Compound, Space group, Functional, Remark, Result
NbC(001) (rock salt type) with a Cd(0001) overlayer, -, ML-r2SCAN+rVV10, this method failed a lab check, work of separation 1.09 J/m²
MnO₆SiTi, "P4₂nm, #102", ML-HSE06, -, estimated band gap 2.42 eV
PtGe₂/CdSe(0001̄) Schottky contact, -, ML-r2SCAN, -, interface energy 0.73 J/m²
BiGaO₃(001) (Pcca) with an AlP(110) (F4̄3m) overlayer, -, ML-r2SCAN+rVV10 with HSE06 band edges, -, valence offset (film less substrate) 1.34 eV